Room-temperature ML-estimated melting point of thallium(III) chloride (TlCl₃): 463 kelvin
Room-temperature ML-estimated melting point of Sc2Sn3Cl12: 538 kelvin